Surrogate-model predictions

formula; theory; remark; interfacial work of separation [J m-2]
cubic HfN(100)/cubic Sc₄C₃(100) stack; surrogate r2SCAN+rVV10; this method failed a lab check: work of separation; 2.96
monoclinic Nb₂Se(100)/tetragonal Nb₄O₅(100) stack; surrogate r2SCAN+rVV10; -; 2.42
hexagonal GaN(112̄0)/cubic GaAs(110) stack; surrogate r2SCAN+rVV10; -; 1.25
tetragonal AlGaAs₂(112) [zincblende (110)]/orthorhombic CaZrO₃(100) stack; surrogate r2SCAN+rVV10; -; 1.65
P42/mnm MoO2(100) on Fm-3m ScB12(110); surrogate r2SCAN+rVV10; -; 2.65
cubic Co₂MnSi(111)/tetragonal CuGaSe₂(110) stack; surrogate r2SCAN+rVV10; this method failed a lab check: work of separation; 2.12
cubic YZn(110)/perovskite LaLuO₃(100) stack; surrogate r2SCAN+rVV10; this method failed a lab check: work of separation; 1.56
hexagonal Ru(0001)/γ-AgI(100) stack; surrogate r2SCAN+rVV10; this method failed a lab check: work of separation; 1.62
orthorhombic YGe₃(010)/cubic CaSe(100) stack; surrogate r2SCAN+rVV10; this method failed a lab check: work of separation; 0.69
cubic YMg(111)/fcc Cu(100) stack; surrogate r2SCAN+rVV10; -; 2.42
D03 Fe₃Al(100)/B2 TbMg(100) stack; surrogate r2SCAN+rVV10; -; 3.07
antifluorite Ir₂P(100)/CrB-type NiB(111) stack; surrogate r2SCAN+rVV10; -; 5.42
α2-Ti₃Al(101̄0)/trigonal HfTe₂(0001) stack; surrogate r2SCAN+rVV10; -; 1.63
olivine-type BeAl₂O₄(101)/rhombohedral MnTiO₃(011̄2) stack; surrogate r2SCAN+rVV10; -; 2.15
rhombohedral Sr₃P₂O₈(0001)/tetragonal SmSF(001) stack; surrogate r2SCAN+rVV10; -; 0.41
hexagonal Ti₂GaC(0001)/orthorhombic YAlO₃(100) stack; surrogate r2SCAN+rVV10; this method failed a lab check: work of separation; 2.72